ML-r²SCAN+rVV10 shifted to the HSE06 gap gives triclinic H₂₁C₂₈S₂N₃O₅ (No. 2) a long-wavelength limit of the optical refractive index n_∞ of 1.88. ML-r²SCAN+rVV10 with HSE06 band edges gives a bcc V (110)/tetragonal TeO₂ (101) Schottky contact (remark: this method failed a lab check) a p-type SBH of 2.50 eV. ML-r2SCAN gives tetragonal Ca₇Y₂₁Ti₄Co₃ (No. 141) an interband part of Im ε(ω) at a photon energy of 1.25 eV of 26.5. ML-r2SCAN predicts that tetragonal Cu₂CoIr₄P₃ (No. 115) has an average acoustic velocity of 2.62 km s⁻¹. ML-r2SCAN gives the orthorhombic Dy₂AlSi₂ (121) surface (No. 71) a mean of the two principal surface stresses (tension positive) of 1.25 N/m. ML-r2SCAN predicts that monoclinic HfGeO₄ (hafnium germanate) (No. 13) (temperature: 300 K) has a lattice thermal diffusivity α_L of 3.35 mm²/s. ML-r²SCAN+rVV10 predicts that Ru (0001) bonded to CdF₂ (110) has an interfacial separation of 2.15 Å. ML-r²SCAN+rVV10 predicts that rhombohedral Ca₂AsTe (No. 166) has an interband part of Im ε(ω) at a photon energy of 1.25 eV of 2.88. ML-r2SCAN predicts that cubic Mn₂TaAg (No. 225) has a spin polarization at the Fermi level of -17 %. ML-r2SCAN predicts that triclinic RbIn₃Cr₂O₈(OH)₆ (No. 2) has a combined IR intensity of all vibrational modes of 16296 km/mol. ML-r²SCAN+rVV10 predicts that monoclinic Cs₃BiSc₂Te₆ (No. 12) has an estimated smallest direct gap of 1.95 eV. ML-r²SCAN+rVV10 predicts that Pd(001) on TaN-ended Ta2N(−12−11) (ε-Fe2N structure) (remark: this method failed a lab check) has an adhesion energy W_ad (capped at twice the metal's surface energy) of 4.30 J/m^2. ML-r²SCAN+rVV10 shifted to the HSE06 gap gives monoclinic Tl₂TiI₂Cl₄ (No. 12) a real part of the complex refractive index at 589 nm of 2.64. ML-r2SCAN gives tetragonal Sc₂NbRh (No. 123) an interband part of Im ε(ω) at a photon energy of 3 eV of 12.6. ML-r2SCAN gives Mg5AgIn6 (Immm) a Q_LSP (−ε′/ε″) at 633 nm of 1.01.